A fitted model's guesses (not simulated directly):

Q: What does ML-r2SCANh give for Be8Al16SnGe7N32 (Pmn21) (remark: without LO-TO splitting)?
A: The ω$_{max}$(Γ) is 915 cm⁻¹.